Estimates, from a fitted model

# ML-estimated forbidden gap [eV]; ML-estimated formation enthalpy [eV/atom]
TaEuO4 | 4.4 -3.44
PtC2N2 | 3.3 0.29
Nd2O9Se3 | 4.5 -2.09
La1.98Y0.02ZrS5 (Pnma) | 2.0 -2.25
TmCu0.08Na0.32Te2 | 0.72 -1.32
Sn0.25Ge0.75Se | 1.0 -0.33
SnSr2Se2S2 | 2.2 -1.57
Co2GaLiSe4 | 1.7 -0.67
Zn3YP3 (P63/mmc) | 0.8 -0.76
Bi8Cs2Te13 | 0.17 -0.33
AlAs0.89Sb0.11 | 1.9 -0.55
CsAlTe2 | 2.8 -1.01
SnHgAg2Te4 | 0.33 -0.15
InAs0.988Bi0.012 | 0.35 -0.28
Nb2CaK2O7 | 3.6 -2.88
FeMg6Ca5N8 | 2.0 -0.95
CuLiO2 | 1.2 -1.30
Ba0.85Sr0.15LiF3 | 10.2 -3.82
EuCd1.2Be0.8Sb2 | 0.55 -0.52
Ba3Nb2Te9Zn | 0.49 -1.06
AgGa0.9Sc0.1S2 | 2.7 -0.70
AgNbK2Se4 | 2.2 -0.98
Ba3Sb2 | 0.8 -1.19
MgSiAg2Se4 | 2.5 -0.63
SrGd2Sn3S10 | 1.7 -1.33
Na0.9K0.1I | 5.6 -1.51
Cs2Ce(PSe4)2 (P21/c) | 1.9 -1.06
Sb3ScSn2Te8 (C2/m) | 0.43 -0.41
PdHg4I6 | 1.8 -0.36
In5C3N | 0.9 0.38
MnC2(ON)2 | 4.6 -0.76
NbYS4 | 1.6 -1.56